Ga(H₂PO₄)(PO₄)·2H₂O in P2₁; ML-r2SCAN+rVV10; bulk modulus: 38.9 GPa
Sr₂Ga₂O₅ in P2₁/m, antisite gallium on the strontium sublattice, in the growth environment that most promotes this defect; ML-r2SCAN with HSE06 band edges (remark: further charges may be stable); formation energy with Fermi level in mid gap: 1.36 eV
junction between ZnTe₀.₃₇₅S₀.₆₂₅ and Ga₀.₄₃₇₅In₀.₅₆₂₅As on a (110) Ge substrate; ML-HSE06+SOC (remark: this method failed a lab check); electron barrier from the first layer into the second: -0.57 eV
AgCdSmI₆ (101̄2) in P3̄1c, from the bulk band edges; ML-HSE06 (remark: 4f levels left out); ionization potential: 6.67 eV
RaSi7N10 in Pc, interstitial N, in the growth that favours it most; ML-r2SCAN with HSE06 band edges (remark: further charges may be stable); formation energy with Fermi level in mid gap: 4.56 eV
KSmSiSe4 in P4/mmm; ML-HSE06 (remark: 4f levels left out); predicted band gap: 2.51 eV
film of cubic Pt(111) on cubic CaF₂(110); ML-r2SCAN+rVV10 with HSE06 band edges (remark: this method failed a lab check); electron barrier: 4.95 eV
Sb(0001)–Sn-terminated SrSnO₃(010) interface; ML-r2SCAN+rVV10 (remark: this method failed a lab check); work of separation: 0.61 J/m²
BaTiO3/YScO3 on SrTiO3(001); an ML model of a dielectric-dependent hybrid+SOC (remark: this method failed a lab check); hole barrier from the first layer into the second: 0.33 eV
Ba3IrO5 in C2/m, neutral O vacancy, O-rich; ML-r2SCAN; defect formation energy: 3.27 eV
Y₄GeSnTe₂ in P2/m; ML-r2SCAN+rVV10; bulk modulus: 62 GPa
junction between Ga₀.₆₈₇₅Al₀.₃₁₂₅As and AlP₀.₄₃₇₅As₀.₅₆₂₅ on a (001) Si₀.₅Ge₀.₅ substrate; ML-HSE06+SOC (remark: this method failed a lab check); hole barrier from the first layer into the second: 0.66 eV
amorphous Si–La–Mg–O (20.3 at.% Si, 8.7 at.% La, 8.7 at.% Mg and 62.3 at.% O); ML-r2SCAN (remark: a learned potential made the glass); formation energy: -3.14 eV/atom
NaLiB2C2 in P-6m2; ML-r2SCAN; energy of formation: -0.21 eV per atom
K₂Ca₃Nb₃Zn₆Se₂₇ in P2₁/m; ML-r2SCAN; shear modulus: 13.5 GPa
La₅PbGe₂ in I4/mcm; ML-r2SCAN; energy of formation: -0.80 eV per atom
strontium tellurate in P6₂22; ML-r2SCAN; mean electron mass: 0.55 electron masses
Ca₃Be₂P₁₆S₆ in P4/mmm; ML-r2SCAN+rVV10; mean lattice thermal conductivity with one isotope of each element at 300 K by the Boltzmann equation in r2SCAN: 2.02 W/(m K)
CsAsS₃ in C2/m; ML-r2SCAN; bulk modulus: 10.8 GPa
amorphous Si–Ti–O–N (29 at.% Si, 6.4 at.% Ti, 52.3 at.% O and 12.3 at.% N); an ML model of a learned potential; density: 2.57 g/cm³
BaCaMn₂Se₄ in P3m1, substitutional arsenic impurity at the selenium site, in the growth environment that most promotes this defect; ML-r2SCAN with HSE06 band edges (remark: further charges may be stable); formation energy with Fermi level in mid gap: 0.91 eV
a-Ti₀.₆Ta₀.₄O₂.₂/4H-SiC; ML-r2SCAN with hybrid band edges (remark: a learned potential made the glass; this method failed a lab check); electron barrier: -0.11 eV
Li₂CuVO₄ in Pm3̄; ML-HSE06; electronic permittivity: 4.01
junction between InP and MgSe on a (110) Zn₀.₁₂₅Mg₀.₈₇₅Se substrate; ML-HSE06+SOC (remark: this method failed a lab check); electron barrier from the first layer into the second: 0.81 eV
CoMnRu₄Si₂ in R3̄m; ML-r2SCAN; plasma frequency: 3.65 eV
Cd(0001) on Si3N4(10−10) (β-silicon nitride structure); ML-r2SCAN+rVV10 with HSE06 band edges; electron barrier: 3.47 eV
aluminium in I4₁/amd, dilute-limit Rh incorporation; ML-r2SCAN; heat of solution from its element: -2.27 eV
Ba₂MgMoO₆ in Fm3̄m, oxygen vacancy diffusion, ion charge: -2, path: the easiest; ML-r2SCAN+U on a learned potential's paths; migration barrier: 1.27 eV
In0.3125Al0.6875P/GaP on GaAs(001); ML-HSE06+SOC (remark: this method failed a lab check); electron barrier from the first layer into the second: 0.03 eV
Ni₃Ge/c-BN(001); ML-r2SCAN with HSE06 band edges (remark: this method failed a lab check); electron barrier: 3.47 eV
La₂NbIn₂Ga₂Mo in P4/mmm; ML-r2SCAN; plasma frequency: 3.38 eV
a-Be₀.₅Ho₀.₅O₁.₀₇N₀.₁₂/GaN; ML-r2SCAN with hybrid band edges (remark: a learned potential made the glass; this method failed a lab check; 4f levels left out); electron barrier: 1.74 eV